Calculated results with some random noise added

When Zr occupying one Hf site as a nearest neighbour of Si substituting for Hf in monoclinic HfO2 is calculated with approximate HSE06, the position of the +1/0 level above the VBM is 0.92 eV.